A fitted model's guesses for materials that may not exist (not calculations):

ML-r2SCAN gives CuIn2S4 (space group P-42m, No. 111) an estimated band gap of 0.00 eV. ML-r2SCAN predicts that AgPd2PtAl2 (space group Pmc21, No. 26) has an estimated band gap of 0.00 eV. ML-r2SCAN+rVV10 predicts that C4H8BNaO4 (space group C2/c) has an estimated band gap of 5.30 eV. ML-r2SCAN predicts that Li6AtBr5 (space group C2/m, No. 12) has an estimated band gap of 4.73 eV. ML-r2SCAN gives Rb2IrHg (space group P-3m1, No. 164) an estimated band gap of 0.00 eV. ML-r2SCAN predicts that Zr4Ga8Co7Ge15C2 (space group P3m1, No. 156) has an estimated band gap of 0.00 eV. ML-r2SCAN gives Ni4Ga3Ge (space group R3, No. 146) an estimated band gap of 0.00 eV. ML-r2SCAN+rVV10 predicts that NaSeI (space group P21/m) has an estimated band gap of 1.37 eV. ML-r2SCAN+rVV10 gives La3As4 (space group I4/mmm, No. 139) an estimated band gap of 0.00 eV. ML-r2SCAN predicts that La4Ta2In3C3 (space group C2/c, No. 15) has an estimated band gap of 0.00 eV. ML-r2SCAN+rVV10 predicts that Nd2PtGe2 (space group I41/amd) (remark: 4f levels left out) has an estimated band gap of 0.00 eV. ML-r2SCAN gives Au4ZrAl2 (space group Pmma, No. 51) an estimated band gap of 0.00 eV. ML-r2SCAN gives MgScMnCu (space group P-62c, No. 190) an estimated band gap of 0.00 eV. ML-r2SCAN predicts that Pd4Ta3C7 (space group R-3m, No. 166) has an estimated band gap of 0.00 eV. ML-r2SCAN predicts that Sc4ZrN4 (space group C2/m, No. 12) has an estimated band gap of 0.00 eV. ML-r2SCAN gives LaO2 (space group P63/mmc, No. 194) an estimated band gap of 2.63 eV. ML-r2SCAN gives YMgZn (space group Pnma, No. 62) an estimated band gap of 0.00 eV. ML-PBEsol gives Nb3Ge5 (space group P31) an estimated band gap of 0.00 eV. ML-r2SCAN predicts that Zr2Zn13Bi3Au16 (space group Cmmm, No. 65) has an estimated band gap of 0.00 eV. ML-r2SCAN predicts that MnGePb2O7 (space group P-1, No. 2) has an estimated band gap of 0.60 eV. ML-r2SCAN predicts that Y2IrGa8 (space group P4/mmm, No. 123) has an estimated band gap of 0.00 eV. ML-r2SCAN gives Ga2SnTe3 (space group P-3, No. 147) an estimated band gap of 0.57 eV. ML-r2SCAN+rVV10 predicts that Tl2Np2SnSe6 (space group C2/m) has an estimated band gap of 0.47 eV. ML-r2SCAN predicts that Y4ScSi3 (space group I4/mcm) has an estimated band gap of 0.00 eV.